Surrogate-model predictions:

When the ZnO(0001̄)–PdSn₃ interface is calculated with ML-r2SCAN, the interfacial energy is 0.88 J/m^2. We ran ML-r2SCAN+rVV10 on SmPtGeBr7 [Cmcm] and found that its electron effective mass m* is 0.88 m_0. We ran ML-r2SCAN on tetragonal AlAuPt₂ [P4/mmm, tetragonal] and found that its predicted band gap Eg is 0.00 eV. We ran ML-r2SCAN+rVV10, quasi-harmonic to first order on trigonal HfNa₂Se₃ [P3̄m1, trigonal] and found that its mean linear thermal expansion coefficient at 300 K from r2SCAN is 20.1 ×10⁻⁶ K⁻¹.